Approximate values from a learned model for real and hypothetical materials.

| compound | space group | case | functional | remark | (0/1-) acceptor level above the valence band [eV] |
|---|---|---|---|---|---|
| CuP<sub>4</sub> | P-1 | point defect H<sub>P</sub> | ML-r²SCAN with HSE06 band edges | further charges may be stable | 0.97 |
| silver indium oxide (AgInO<sub>2</sub>) | R-3m | point defect Cr<sub>In</sub> | ML-r²SCAN with HSE06 band edges | further charges may be stable | 2.21 |
| Ga<sub>7</sub>Tl<sub>3</sub>AlNa<sub>3</sub>Te<sub>14</sub> | P-1 | point defect Va<sub>Ga</sub> | ML-HSE06 | further charges may be stable | 0.37 |
| Bi<sub>3</sub>Mg<sub>3</sub>La | R-3 | point defect Ni<sub>Mg</sub> | ML-HSE06 | further charges may be stable | 0.33 |
| Cu₆NbSe₈Ta | #216 | interstitial H (Hᵢ) | ML-HSE06 | further charges may be stable | 1.47 |
| HfCa<sub>2</sub>O<sub>4</sub> | Pbam | point defect N<sub>O</sub> | ML-HSE06 | further charges may be stable | 2.04 |
| HgMg<sub>3</sub>O<sub>4</sub> | Cmmm | point defect Li<sub>Mg</sub> | ML-r²SCAN with HSE06 band edges | further charges may be stable | 0.49 |
| Cu2CdGeSe4 | I-42m | Al on Ge's site | ML-HSE06 | further charges may be stable | 0.04 |